Machine-learning estimates, not calculations

A complex of an extra Fe atom between lattice sites and one N atom in an interstitial position at nearest-neighbour separation in monoclinic HfO2 was studied in ML-predicted HSE06 (remark: shallow levels aren't counted), where its (+5/+4) level measured from the valence band maximum equals 1.22 eV.